Machine-learning estimates, not calculations

* In2Ge2O7(110) covered by CsCuO(110): estimated r2SCAN+rVV10 work of separation 0.56 J/m²